At the ML-r2SCAN shifted to the HSE06 gap level, BaCa4Ge2N6 in C2/m shows a n<sub>c</sub>(589 nm) of 2.32. At the ML-r2SCAN+rVV10 shifted to the HSE06 gap level, Cs<sub>5</sub>OBrF<sub>2</sub> in Immm, No. 71 shows a n<sub>c</sub>(589 nm) of 1.71. At the ML-r2SCAN+U shifted to the HSE06 gap level, WNi<sub>2</sub>CuO<sub>6</sub> in R3, No. 146 shows a n<sub>c</sub>(589 nm) of 2.34. According to ML-r2SCAN shifted to the HSE06 gap, In<sub>4</sub>YNaS<sub>8</sub> in R3m, No. 160 has a n<sub>c</sub>(589 nm) of 2.68. At the ML-r2SCAN shifted to the HSE06 gap level, AgAs<sub>2</sub> in P2<sub>1</sub>/c, No. 14 shows a n<sub>c</sub>(589 nm) of 4.52. At the ML-r2SCAN shifted to the HSE06 gap level, BeMgGe<sub>2</sub>As<sub>4</sub> in I-4, No. 82 shows a n<sub>c</sub>(589 nm) of 4.00. According to ML-r2SCAN shifted to the HSE06 gap, Fr3Y(AsO4)2 in P-3m1 has a n<sub>c</sub>(589 nm) of 1.77. At the ML-r2SCAN+rVV10 shifted to the HSE06 gap level, Ta<sub>2</sub>SrK<sub>2</sub>O<sub>7</sub> in I4/mmm, No. 139 shows a n<sub>c</sub>(589 nm) of 1.99. According to ML-r2SCAN shifted to the HSE06 gap, Ba2LaV2O7(AsO4) in P21/c has a n<sub>c</sub>(589 nm) of 1.97. At the ML-r2SCAN+U shifted to the HSE06 gap level, Fe<sub>5</sub>Ti<sub>12</sub>O<sub>16</sub>F<sub>18</sub> in Cmcm, No. 63 shows a n<sub>c</sub>(589 nm) of 2.07. At the ML-r2SCAN shifted to the HSE06 gap level, AlY<sub>6</sub>Ca<sub>3</sub>C<sub>7</sub> in R3, No. 146 shows a n<sub>c</sub>(589 nm) of 3.31. According to ML-r2SCAN shifted to the HSE06 gap, SmBe3As3 in Amm2 has a n<sub>c</sub>(589 nm) of 4.14.